Estimates, from a fitted model

Yes — the room-temperature ML-estimated ΔH_f of InAu2 is -0.12 eV/atom.
We study Na₃Hg₃BiSe₃S₃, whose ML-estimated formation enthalpy is -0.64 eV per atom.